Rough figures, taken from calculations and perturbed at random

Formula; Space group; System; Method; Remark; Result
wurtzite GaN; -; complex of one Cd atom in place of a host Ga atom and substitutional S on the N site at nearest-neighbour separation; approximate HSE06; -; binding energy when E_F lies at the valence band's top 0.12 eV
4H-SiC; -; 1NN complex of the C-on-Si substitution with Cl at a site normally held by C; approximate HSE06; C_Si–Cl_C can rearrange into a lower defect; binding energy when E_F lies at the valence band's top 1.4 eV
cubic CaF2; -; interstitial F immediately neighbouring a vacancy left by a missing Ca atom; approximate HSE06; -; 0/-1 level, VBM-referenced 1.29 eV
2H-MoS2; P63/mmc; P at a S site beside Nb at a Mo site; approximate HSE06; -; binding energy evaluated at mid-gap -0.84 eV
β-Ga2O3; -; first-neighbour pair formed by a vacancy on the O sublattice and Ti occupying one Ga site; approximate HSE06; -; binding energy with the Fermi level at the conduction band's bottom -0.27 eV
h-BN; -; boron vacancy next to a missing nitrogen atom; approximate HSE06; "the host may rearrange around v_B–v_N(+1); v_B can rearrange into a lower defect"; binding energy (attraction positive) for v_B(0) + v_N(+1) → v_B–v_N(+1) 3.34 eV
β-Si3N4; P63/m; O on N's site next to O on N's site; approximate HSE06; "some electrons of O_N–O_N(-3) may be the host's own; the host may rearrange around O_N(-1)"; energy released by the reaction O_N(-1) + O_N(-1) + e⁻ → O_N–O_N(-3) 1.13 eV
orthorhombic Si2N2O; -; F_O-V_Si complex; approximate HSE06; "v_Si(-3) may not be converged; v_Si can rearrange into a lower defect"; energy gain upon F_O(+1) + v_Si(-3) → F_O–v_Si(-2) 4.62 eV
monoclinic ZrO2; -; nearest-neighbor pair of Si at a Zr site and substitutional Cl on the O sublattice; approximate HSE06; some electrons of Si_Zr(-2) may be the host's own; binding energy of the pair in charge state -1 1.08 eV
bixbyite In2O3; -; W substituting for In adjacent to the Ge-on-In substitution; approximate HSE06; -; pair binding energy at total charge +4 -0.34 eV
tetragonal rutile SnO2; -; substitutional Zn on the Sn site adjacent to In occupying one Sn site; approximate HSE06; the host may rearrange around In_Sn–Zn_Sn(-1); binding energy (positive if they attract) (In_Sn(-1) + Zn_Sn(0) → In_Sn–Zn_Sn(-1)) 0.23 eV
HfSiO4; I41/amd; missing Hf atom beside a Ti_Hf substitution; approximate HSE06; -; (0/-2) level measured from the valence band maximum 1.82 eV
rutile TiO2; -; nearest-neighbour configuration of an extra H atom between lattice sites and the Ti vacancy; approximate HSE06; sensitive to the host's soft mode; binding energy (positive if they attract) (v_Ti(-4) + H_i(+1) → v_Ti–H_i(-3)) 0.66 eV
zinc-blende CdTe; -; nearest-neighbour configuration of As at a site normally held by Te and substitutional As on the Te site; approximate HSE06; a lower state of As_Te–As_Te(+1) may be missing; energy of the +2/+1 transition above the valence band top -0.13 eV
cuprite Cu2O; -; nearest-neighbour pair of Mg occupying one Cu site and one Cl atom in place of a host O atom; approximate HSE06; "Cl_O–Mg_Cu can rearrange into a lower defect; the host may rearrange around Cl_O(-1)"; charge-conserving binding energy for Cl_O(-1) + Mg_Cu(0) → Cl_O–Mg_Cu(-1) 0.83 eV
ZrSiO4; I41/amd; copper migration by the interstitial mechanism, zircon-type, charge +2, unpaired electrons: 1; approximate r2SCAN; -; long-range migration barrier (along [0 0 1]) 0.46 eV
ZnSe; -; interstitially diffusing Sn carrying total charge 0, zinc-blende; approximate HSE06; -; energy barrier for diffusion (excluding formation) (in all three dimensions) 1.09 eV
wurtzite AlN; P63mc; complex of a magnesium atom occupying an aluminum site and zinc replacing an aluminum atom; approximate HSE06; -; ε(+1/0) referenced to the valence band edge 0.26 eV
α-quartz SiO2; -; C on O's site next to S on O's site; approximate HSE06; "C_O–S_O(-1) has rearranged away from the named sites; C_O–S_O(-2) has rearranged away from the named sites"; -1/-2 charge-state transition energy above the VBM 5.01 eV
Hf0.5Zr0.5O2 in hafnia's polar orthorhombic form, with Hf and Zr in alternate (001) planes; -; F_O-V_O complex; approximate HSE06; -; energy released by the reaction F_O(+1) + v_O(-1) → F_O–v_O(0) 0.35 eV
α-Al2O3; -; Y_Al-O_i complex; approximate HSE06; -; binding energy of the neutral pair 0.23 eV
GaAs; -; diffusing Mn interstitials carrying total charge +2, zinc-blende, unpaired electrons: 5; approximate r2SCAN; -; activation energy for migration (in all three dimensions) 1.05 eV
monoclinic HfO2; -; 1NN complex of a vacant Hf site with the Zr_Hf substitutional defect; approximate HSE06; "the host may rearrange around Zr_Hf–v_Hf(0); the host may rearrange around v_Hf(0)"; stabilization energy of the pair in Zr_Hf(0) + v_Hf(0) → Zr_Hf–v_Hf(0) 0.62 eV
diamond; -; Sn-on-C substitution paired with a single P atom replacing C at nearest-neighbour distance; approximate HSE06; P_C–Sn_C(-1) may not be converged; +1/-1 charge-state transition energy above the VBM 3.99 eV
A-type La2O3; -; nearest-neighbor pair of a zirconium atom occupying a lanthanum site and a strontium atom occupying a lanthanum site; approximate HSE06; the host may rearrange around Sr_La–Zr_La(-1); 0/-1 transition level relative to the CBM (downward) 0.4 eV
diamond cubic Si; Fd-3m; complex of C in place of one Si atom and S in place of one Si atom; approximate HSE06; -; Fermi-level-dependent binding energy at the valence band's top -0.13 eV
diamond-cubic Ge; Fd-3m; N on Ge's site next to Sn on Ge's site; approximate HSE06; -; reaction energy gain for N_Ge(-1) + Sn_Ge(0) → N_Ge–Sn_Ge(-1) -0.09 eV
InGaZnO4; P2/m; Zn monovacancy as a nearest neighbour of the V_Zn defect, an ordered alloy; approximate HSE06; "v_Zn–v_Zn can rearrange into a lower defect; the host may rearrange around v_Zn(+1); a lower state of v_Zn(+1) may be missing"; binding energy (attraction positive) for v_Zn(-2) + v_Zn(+1) → v_Zn–v_Zn(-1) 0.92 eV
zinc-blende InP; -; Sc_In–V_In complex carrying total charge -3; approximate r2SCAN; -; hopping barrier for long-range diffusion (in all three dimensions) 1.54 eV
wurtzite ZnO; -; N substituting for O as a nearest neighbour of Li at an interstitial site; approximate HSE06; -; thermodynamic charge transition level (+1/0) from the valence band 1.35 eV
Ti; P63/mmc; vacancy-mediated W diffusion, hcp, on Ti's site, paired with a vacancy of Ti; approximate r2SCAN; -; migration barrier (within the (0 0 1) plane) 0.39 eV
fcc Al; -; In_Al–V_Al pair; approximate r2SCAN; -; migration barrier (in all three dimensions) 0.64 eV